Rough figures, taken from calculations and perturbed at random

C, Mn interstitial with charge +1, diamond-cubic | approximate r2SCAN | migration barrier (in all three dimensions) 1.79 eV
β-Si3N4 in P63/m, interstitial O paired with interstitial O | approximate HSE06 (remark: O_i–O_i(-4) may not be converged; O_i–O_i can rearrange into a lower defect; the host may rearrange around O_i(-2)) | binding energy of the pair in charge state -4 -1.63 eV
c-Si, gold atom occupying a silicon site next to antimony in place of one silicon atom | approximate HSE06 | binding energy when E_F lies at mid-gap 0.55 eV
GaP in F-43m, interstitial Ge diffusion, zinc-blende, charge 0 | approximate HSE06 | migration energy (in all three dimensions) 0.69 eV
β-Ga2O3, Mg(i)^+2 | approximate r2SCAN | activation energy for migration (along [0 1 0]) 0.3 eV
tetragonal SrTiO3, La_Sr-Mg_Ti pair | approximate HSE06 (remark: sensitive to the host's soft mode; the perfect host can distort, which the reference lacks; the host may rearrange around La_Sr–Mg_Ti(+1); the host may rearrange around Mg_Ti(0)) | pair binding energy at total charge +1 -0.27 eV
wurtzite AlN in P63mc, Si at an Al site paired with an Y_Al substitution | approximate HSE06 | binding energy (positive if they attract) (between neutral defects) 0.74 eV
4H-SiC in P63mc, substitutional B on the Si site paired with substitutional B on the Si site at nearest-neighbour distance | approximate HSE06 | binding energy (positive if they attract) (B_Si(-1) + B_Si(-1) → B_Si–B_Si(-2)) -0.8 eV
monoclinic ZrO2, Si_Zr substitutional defect as a nearest neighbour of the F_O substitutional defect | approximate HSE06 | complex binding energy with E_F at mid-gap 0.46 eV
monoclinic HfO2 in P21/c, S on O's site next to Y on Hf's site | approximate HSE06 (remark: a level of S_O–Y_Hf may be missing) | association energy for S_O(+4) + Y_Hf(-1) → S_O–Y_Hf(+3) 1.41 eV
rutile GeO2 in P42/mnm, F substituting for O paired with an O vacancy | approximate HSE06 (remark: at or just beyond a band edge in HSE06) | thermodynamic 0/-1 level above the valence band 3.6 eV
wurtzite GaN in P63mc, As on N's site next to interstitial Ga | approximate HSE06 | binding energy (positive if they attract) (Fermi level at mid-gap) 0.48 eV
SiO2 in P3221, interstitial calcium diffusion, α-quartz, charge +2 | approximate HSE06 | diffusion barrier (along [0 0 1]) 0.14 eV
bixbyite In2O3, Mo on In's site next to Zn on In's site | approximate HSE06 | binding energy with the Fermi level at mid-gap 1.32 eV
HfZrO4 in Pc, Sr_Hf-W_Hf pair, an ordered alloy | approximate HSE06 (remark: some electrons of Sr_Hf–W_Hf(-6) may be the host's own; Sr_Hf–W_Hf(-6) may not be converged; some electrons of W_Hf(-6) may be the host's own; W_Hf(-6) may not be converged; the host may rearrange around W_Hf(-6)) | equilibrium binding energy at the conduction band's bottom -0.75 eV
zinc-blende GaAs, N on the As site next to a V_Ga vacancy | approximate HSE06 | E(-2/-3) − E_VBM 0.95 eV
α-Al2O3, nearest-neighbor pair of lanthanum on the aluminum site and carbon at an aluminum site | approximate HSE06 (remark: C_Al–La_Al(-4) has rearranged away from the named sites; the host may rearrange around C_Al–La_Al(-4); C_Al–La_Al(-4) may not be converged; C_Al–La_Al(-5) can rearrange into a lower defect; C_Al–La_Al(-5) has rearranged away from the named sites; the host may rearrange around C_Al–La_Al(-5); C_Al–La_Al(-5) may not be converged) | -4/-5 level below the conduction band minimum 1.46 eV
rhombohedral LaAlO3, Mg substituting for Al paired with a vacant O site | approximate HSE06 | binding energy of the pair in charge state -1 0.33 eV
TaC in Fm-3m, Mn(Ta) diffusing via V(Ta), rock-salt | approximate r2SCAN (remark: The lowest form has the vacancy as far from the guest as the definition allows, so they may repel, and be kept together only by the definition) | migration barrier (in all three dimensions) 4.99 eV
zincite (ZnO), substitutional fluorine on the oxygen sublattice next to nitrogen on the oxygen site | approximate HSE06 | ε(+1/0) above the valence band maximum 0.96 eV
hafnon, HfSiO4, complex of substitutional F on the O sublattice and P at a Si site | approximate HSE06 (remark: some electrons of F_O–P_Si(-6) may be the host's own; F_O–P_Si(-6) may not be converged; the host may rearrange around F_O–P_Si(-6)) | ε(-4/-6) referenced to the valence band edge 6.97 eV
SiGe in F-43m, interstitially diffusing Co, q = 0, ordered zinc-blende, unpaired electrons: 1 | approximate r2SCAN (remark: The lowest form's or the saddle's largest moves, in the smaller cell and then in HSE06, add up to over 0.8 Å, so HSE06's value is less sure; In HSE06 the form with 3 unpaired electrons is 0.11 eV lower, and its own barrier is 0.89 eV) | energy barrier for diffusion (excluding formation) (in all three dimensions) 0.23 eV
SnO in P4/nmm, interstitial Zn atoms with charge 0, tetragonal | approximate r2SCAN | migration energy (within the (0 0 1) plane) 0.31 eV
zinc-blende ZnSe in F-43m, N occupying one Se site paired with the Li_Zn substitutional defect at nearest-neighbour distance | approximate HSE06 (remark: the host may rearrange around Li_Zn–N_Se(+1)) | Fermi-level-dependent binding energy at the valence band's top 0.9 eV